| formula | space group | system | theory | remark | result |
|---|---|---|---|---|---|
| LaAsO4 | I41/amd | As vacancy, in the growth that favours it most | ML-r2SCAN with HSE06 band edges | further charges may be stable | formation energy (E_F = E_g/2) 5.83 eV |
| YCuOSe | P4/nmm | Tb on Y's site, in the growth that favours it most | ML-r2SCAN with HSE06 band edges | further charges may be stable | formation energy (E_F = E_g/2) 0.04 eV |
| SnGeS3 | No. 14 | Sn-site P (P(Sn)), defect formation energy minimized over growth conditions | ML-r2SCAN+rVV10 with HSE06 band edges | further charges may be stable | formation energy (E_F = E_g/2) 1.21 eV |
| AgMg2AlSe4 | I-42m | Fe on Mg's site, in the growth that favours it most | ML-r2SCAN+rVV10 with HSE06 band edges | further charges may be stable | formation energy (E_F = E_g/2) 0.33 eV |
| Al3YC3 | No. 194 | Y-site Cr (Cr(Y)), defect formation energy minimized over growth conditions | ML-r2SCAN with HSE06 band edges | further charges may be stable | formation energy (E_F = E_g/2) 1.95 eV |
| SnMgF6 | No. 148 | Sn-on-Mg antisite (Sn(Mg)), defect formation energy minimized over growth conditions | ML-r2SCAN with HSE06 band edges | further charges may be stable | formation energy (E_F = E_g/2) -0.79 eV |
| ordered ZnSe0.875S0.125 | No. 216 | Se vacancy defect (Vac(Se)), defect formation energy minimized over growth conditions | ML-r2SCAN with HSE06 band edges | further charges may be stable | formation energy (E_F = E_g/2) 1.91 eV |
| Zn2SiO4 | No. 148 | Si-site Al (Al(Si)) | an ML model of the study of a defect (r2SCAN, against HSE06's band edges, with one trapped carrier's self-interaction removed) | further charges may be stable | defect formation energy E_f (E_F at midgap, most favorable chemical potentials) 1.39 eV |